Task: estimate the ML-r²SCAN shifted to the HSE06 gap + SOC result for TlBa2Cl5 in I4/mcm, #140.
Answer: n(E ⊥ c) at 589 nm 1.87

Q: What does ML-r²SCAN+U shifted to the HSE06 gap give for Ba2ThF8 in I4/mmm?
A: The n(E ⊥ c) at 589 nm is 1.52.

Task: estimate the ML-r²SCAN shifted to the HSE06 gap result for Li2MnSnS4 in I-4, #82.
Answer: n(E ⊥ c) at 589 nm 2.29

Q: What does ML-r²SCAN+rVV10 shifted to the HSE06 gap give for Cs4BeSb2Br12 in P-3m1, #164?
A: The n(E ⊥ c) at 589 nm is 2.19.